Within ML-HSE06 + SOC, Hg<sub>x</sub>Zn<sub>1−x</sub>Te (x = 0.4375)/InSb on a (001) MgSe<sub>0.375</sub>Te<sub>0.625</sub> substrate (remark: this method failed a lab check) is found to have a band offset CBM(InSb) − CBM(Hg<sub>0.4375</sub>Zn<sub>0.5625</sub>Te) of -0.12 eV.

Within ML-HSE06 + SOC, In0.375Ga0.625As/In0.1875Al0.8125As on GaAs(001) (remark: this method failed a lab check) is found to have a band offset CBM(In<sub>0.1875</sub>Al<sub>0.8125</sub>As) − CBM(In<sub>0.375</sub>Ga<sub>0.625</sub>As) of 0.50 eV.

Within ML-HSE06 + SOC, GaAs/Rh on a (110) Ge substrate (remark: this method failed a lab check) is found to have a band offset CBM(Rh) − CBM(GaAs) of -0.01 eV.

Within ML-HSE06 + SOC, Al<sub>x</sub>Ga<sub>1−x</sub>Sb (x = 0.5)/GaP on a (001) AlSb substrate (remark: this method failed a lab check) is found to have a band offset CBM(GaP) − CBM(Al<sub>0.5</sub>Ga<sub>0.5</sub>Sb) of -0.99 eV.

Within ML-HSE06 + SOC, Zn<sub>0.5</sub>Cd<sub>0.5</sub>S<sub>0.375</sub>Se<sub>0.625</sub>/In<sub>0.9375</sub>Al<sub>0.0625</sub>As<sub>0.1875</sub>P<sub>0.8125</sub> on a (001) InP substrate (remark: this method failed a lab check) is found to have a band offset CBM(In<sub>0.9375</sub>Al<sub>0.0625</sub>As<sub>0.1875</sub>P<sub>0.8125</sub>) − CBM(Zn<sub>0.5</sub>Cd<sub>0.5</sub>S<sub>0.375</sub>Se<sub>0.625</sub>) of 0.00 eV.

Within ML-HSE06 + SOC, GaAs<sub>1−x</sub>P<sub>x</sub> (x = 0.1875)/In<sub>0.5625</sub>Al<sub>0.4375</sub>As<sub>0.8125</sub>P<sub>0.1875</sub> on a (110) Ge substrate (remark: this method failed a lab check) is found to have a band offset CBM(In<sub>0.5625</sub>Al<sub>0.4375</sub>As<sub>0.8125</sub>P<sub>0.1875</sub>) − CBM(GaAs<sub>0.8125</sub>P<sub>0.1875</sub>) of -0.06 eV.

In<sub>x</sub>Al<sub>1−x</sub>As (x = 0.4375)/Al<sub>x</sub>Ga<sub>1−x</sub>As (x = 0.5625) on a (001) AlAs<sub>0.625</sub>Sb<sub>0.375</sub> substrate was studied in ML-HSE06 + SOC (remark: this method failed a lab check), where its band offset CBM(Al<sub>0.5625</sub>Ga<sub>0.4375</sub>As) − CBM(In<sub>0.4375</sub>Al<sub>0.5625</sub>As) equals 0.14 eV.

In<sub>x</sub>Ga<sub>1−x</sub>P (x = 0.5625)/In<sub>x</sub>Al<sub>1−x</sub>Sb (x = 0.0625) on a (001) InP substrate was studied in ML-HSE06 + SOC (remark: this method failed a lab check), where its band offset CBM(In<sub>0.0625</sub>Al<sub>0.9375</sub>Sb) − CBM(In<sub>0.5625</sub>Ga<sub>0.4375</sub>P) equals 0.42 eV.

Si<sub>1−x</sub>Ge<sub>x</sub> (x = 0.28125)/Si<sub>1−x</sub>Ge<sub>x</sub> (x = 0.71875) on a (001) Si<sub>0.28125</sub>Ge<sub>0.59375</sub>Sn<sub>0.125</sub> substrate was studied in ML-HSE06 + SOC (remark: this method failed a lab check), where its band offset CBM(Si<sub>0.28125</sub>Ge<sub>0.71875</sub>) − CBM(Si<sub>0.71875</sub>Ge<sub>0.28125</sub>) equals 0.40 eV.

Within ML-HSE06 + SOC, In<sub>0.375</sub>Al<sub>0.125</sub>Ga<sub>0.5</sub>As<sub>0.8125</sub>P<sub>0.1875</sub>/Al<sub>x</sub>Ga<sub>1−x</sub>As (x = 0.1875) on a (001) In<sub>0.375</sub>Ga<sub>0.625</sub>As substrate (remark: this method failed a lab check) is found to have a band offset CBM(Al<sub>0.1875</sub>Ga<sub>0.8125</sub>As) − CBM(In<sub>0.375</sub>Al<sub>0.125</sub>Ga<sub>0.5</sub>As<sub>0.8125</sub>P<sub>0.1875</sub>) of 0.12 eV.

Within ML-HSE06 + SOC, Zn0.3125Cd0.6875Te/CdSe0.8125Te0.1875 on CdTe(001) (remark: this method failed a lab check) is found to have a band offset CBM(CdSe<sub>0.8125</sub>Te<sub>0.1875</sub>) − CBM(Zn<sub>0.3125</sub>Cd<sub>0.6875</sub>Te) of -0.66 eV.

Hg<sub>x</sub>Cd<sub>1−x</sub>Se (x = 0.4375)/In<sub>x</sub>Al<sub>1−x</sub>P (x = 0.1875) on a (001) InP substrate was studied in ML-HSE06 + SOC (remark: this method failed a lab check), where its band offset CBM(In<sub>0.1875</sub>Al<sub>0.8125</sub>P) − CBM(Hg<sub>0.4375</sub>Cd<sub>0.5625</sub>Se) equals 0.97 eV.

Within ML-HSE06 + SOC, InAs<sub>1−x</sub>P<sub>x</sub> (x = 0.75)/In<sub>x</sub>Ga<sub>1−x</sub>P (x = 0.875) on a (110) GaAs<sub>0.5625</sub>Sb<sub>0.4375</sub> substrate (remark: this method failed a lab check) is found to have a band offset CBM(In<sub>0.875</sub>Ga<sub>0.125</sub>P) − CBM(InAs<sub>0.25</sub>P<sub>0.75</sub>) of 0.07 eV.

In0.0625Al0.8125Ga0.125As0.9375Sb0.0625/Si0.21875Ge0.78125 on GaAs(001) was studied in ML-HSE06 + SOC (remark: this method failed a lab check), where its band offset CBM(Si<sub>0.21875</sub>Ge<sub>0.78125</sub>) − CBM(In<sub>0.0625</sub>Al<sub>0.8125</sub>Ga<sub>0.125</sub>As<sub>0.9375</sub>Sb<sub>0.0625</sub>) equals -0.08 eV.

GaAs<sub>1−x</sub>P<sub>x</sub> (x = 0.5)/Al<sub>x</sub>Ga<sub>1−x</sub>As (x = 0.4375) on a (110) GaAs substrate was studied in ML-HSE06 + SOC (remark: this method failed a lab check), where its band offset CBM(Al<sub>0.4375</sub>Ga<sub>0.5625</sub>As) − CBM(GaAs<sub>0.5</sub>P<sub>0.5</sub>) equals 0.19 eV.

Within ML-HSE06 + SOC, Si0.9375Ge0.0625/Si0.0625Ge0.875Sn0.0625 on GaAs(001) (remark: this method failed a lab check) is found to have a band offset CBM(Si<sub>0.0625</sub>Ge<sub>0.875</sub>Sn<sub>0.0625</sub>) − CBM(Si<sub>0.9375</sub>Ge<sub>0.0625</sub>) of 0.65 eV.

Al0.1875Ga0.8125As0.625P0.375/In0.0625Ga0.9375As0.1875P0.8125 on ZnSe(110) was studied in ML-HSE06 + SOC (remark: this method failed a lab check), where its band offset CBM(In<sub>0.0625</sub>Ga<sub>0.9375</sub>As<sub>0.1875</sub>P<sub>0.8125</sub>) − CBM(Al<sub>0.1875</sub>Ga<sub>0.8125</sub>As<sub>0.625</sub>P<sub>0.375</sub>) equals -0.07 eV.

In<sub>x</sub>Al<sub>1−x</sub>Sb (x = 0.5)/In<sub>0.9375</sub>Ga<sub>0.0625</sub>As<sub>0.5</sub>P<sub>0.5</sub> on a (001) GaSb substrate was studied in ML-HSE06 + SOC (remark: this method failed a lab check), where its band offset CBM(In<sub>0.9375</sub>Ga<sub>0.0625</sub>As<sub>0.5</sub>P<sub>0.5</sub>) − CBM(In<sub>0.5</sub>Al<sub>0.5</sub>Sb) equals -1.08 eV.

Within ML-HSE06 + SOC, In<sub>x</sub>Ga<sub>1−x</sub>P (x = 0.5)/Zn<sub>x</sub>Mg<sub>1−x</sub>Se (x = 0.8125) on a (110) GaAs substrate (remark: this method failed a lab check) is found to have a band offset CBM(Zn<sub>0.8125</sub>Mg<sub>0.1875</sub>Se) − CBM(In<sub>0.5</sub>Ga<sub>0.5</sub>P) of -0.03 eV.

InAs<sub>1−x</sub>Sb<sub>x</sub> (x = 0.0625)/In<sub>0.25</sub>Ga<sub>0.75</sub>As<sub>0.5625</sub>Sb<sub>0.4375</sub> on a (001) In<sub>0.3125</sub>Al<sub>0.6875</sub>As substrate was studied in ML-HSE06 + SOC (remark: this method failed a lab check), where its band offset CBM(In<sub>0.25</sub>Ga<sub>0.75</sub>As<sub>0.5625</sub>Sb<sub>0.4375</sub>) − CBM(InAs<sub>0.9375</sub>Sb<sub>0.0625</sub>) equals 0.53 eV.

In0.8125Ga0.1875As0.625Sb0.375/Hg0.125Zn0.5Cd0.375Se on InP(001) was studied in ML-HSE06 + SOC (remark: this method failed a lab check), where its band offset CBM(Hg<sub>0.125</sub>Zn<sub>0.5</sub>Cd<sub>0.375</sub>Se) − CBM(In<sub>0.8125</sub>Ga<sub>0.1875</sub>As<sub>0.625</sub>Sb<sub>0.375</sub>) equals 0.07 eV.

Al<sub>0.5</sub>Ga<sub>0.5</sub>As<sub>0.3125</sub>P<sub>0.6875</sub>/In<sub>x</sub>Al<sub>1−x</sub>P (x = 0.25) on a (001) GaAs substrate was studied in ML-HSE06 + SOC (remark: this method failed a lab check), where its band offset CBM(In<sub>0.25</sub>Al<sub>0.75</sub>P) − CBM(Al<sub>0.5</sub>Ga<sub>0.5</sub>As<sub>0.3125</sub>P<sub>0.6875</sub>) equals -0.12 eV.

In<sub>0.1875</sub>Ga<sub>0.8125</sub>As<sub>0.0625</sub>Sb<sub>0.9375</sub>/In<sub>0.4375</sub>Al<sub>0.5625</sub>As<sub>0.75</sub>Sb<sub>0.25</sub> on a (001) GaSb substrate was studied in ML-HSE06 + SOC (remark: this method failed a lab check), where its band offset CBM(In<sub>0.4375</sub>Al<sub>0.5625</sub>As<sub>0.75</sub>Sb<sub>0.25</sub>) − CBM(In<sub>0.1875</sub>Ga<sub>0.8125</sub>As<sub>0.0625</sub>Sb<sub>0.9375</sub>) equals 0.00 eV.

In<sub>0.6875</sub>Ga<sub>0.3125</sub>As<sub>0.5625</sub>P<sub>0.4375</sub>/Cd<sub>0.3125</sub>Mg<sub>0.6875</sub>S<sub>0.4375</sub>Se<sub>0.5625</sub> on a (001) InP substrate was studied in ML-HSE06 + SOC (remark: this method failed a lab check), where its band offset CBM(Cd<sub>0.3125</sub>Mg<sub>0.6875</sub>S<sub>0.4375</sub>Se<sub>0.5625</sub>) − CBM(In<sub>0.6875</sub>Ga<sub>0.3125</sub>As<sub>0.5625</sub>P<sub>0.4375</sub>) equals 0.60 eV.

Within ML-HSE06 + SOC, Si<sub>1−x</sub>Ge<sub>x</sub> (x = 0.75)/Ge<sub>1−x</sub>Sn<sub>x</sub> (x = 0.03125) on a (110) Si substrate (remark: this method failed a lab check) is found to have a band offset CBM(Ge<sub>0.96875</sub>Sn<sub>0.03125</sub>) − CBM(Si<sub>0.25</sub>Ge<sub>0.75</sub>) of -0.05 eV.

AlAs<sub>0.3125</sub>P<sub>0.5625</sub>Sb<sub>0.125</sub>/Al<sub>0.875</sub>Ga<sub>0.125</sub>As<sub>0.8125</sub>Sb<sub>0.1875</sub> on a (001) Ge substrate was studied in ML-HSE06 + SOC (remark: this method failed a lab check), where its band offset CBM(Al<sub>0.875</sub>Ga<sub>0.125</sub>As<sub>0.8125</sub>Sb<sub>0.1875</sub>) − CBM(AlAs<sub>0.3125</sub>P<sub>0.5625</sub>Sb<sub>0.125</sub>) equals 0.30 eV.

Within ML-HSE06 + SOC, GaAs/Al<sub>0.9375</sub>Ga<sub>0.0625</sub>As<sub>0.6875</sub>Sb<sub>0.3125</sub> on a (001) AlAs substrate (remark: this method failed a lab check) is found to have a band offset CBM(Al<sub>0.9375</sub>Ga<sub>0.0625</sub>As<sub>0.6875</sub>Sb<sub>0.3125</sub>) − CBM(GaAs) of 0.09 eV.

Si<sub>1−x</sub>Ge<sub>x</sub> (x = 0.46875)/Si<sub>1−x</sub>Ge<sub>x</sub> (x = 0.90625) on a (110) Si<sub>0.25</sub>Ge<sub>0.75</sub> substrate was studied in ML-HSE06 + SOC (remark: this method failed a lab check), where its band offset CBM(Si<sub>0.09375</sub>Ge<sub>0.90625</sub>) − CBM(Si<sub>0.53125</sub>Ge<sub>0.46875</sub>) equals 0.15 eV.

Al0.9375Ga0.0625As0.625P0.375/In0.125Ga0.875P0.875Sb0.125 on GaAs(001) was studied in ML-HSE06 + SOC (remark: this method failed a lab check), where its band offset CBM(In<sub>0.125</sub>Ga<sub>0.875</sub>P<sub>0.875</sub>Sb<sub>0.125</sub>) − CBM(Al<sub>0.9375</sub>Ga<sub>0.0625</sub>As<sub>0.625</sub>P<sub>0.375</sub>) equals 0.28 eV.

Si0.125Ge0.875/Ge on InP(001) was studied in ML-HSE06 + SOC (remark: this method failed a lab check), where its band offset CBM(Ge) − CBM(Si<sub>0.125</sub>Ge<sub>0.875</sub>) equals -0.03 eV.

GaAs0.3125Sb0.6875/In0.375Al0.625As0.75P0.25 on InP(110) was studied in ML-HSE06 + SOC (remark: this method failed a lab check), where its band offset CBM(In<sub>0.375</sub>Al<sub>0.625</sub>As<sub>0.75</sub>P<sub>0.25</sub>) − CBM(GaAs<sub>0.3125</sub>Sb<sub>0.6875</sub>) equals 0.05 eV.

In<sub>x</sub>Ga<sub>1−x</sub>Sb (x = 0.5625)/GaAs<sub>1−x</sub>P<sub>x</sub> (x = 0.125) on a (110) GaAs substrate was studied in ML-HSE06 + SOC (remark: this method failed a lab check), where its band offset CBM(GaAs<sub>0.875</sub>P<sub>0.125</sub>) − CBM(In<sub>0.5625</sub>Ga<sub>0.4375</sub>Sb) equals 0.38 eV.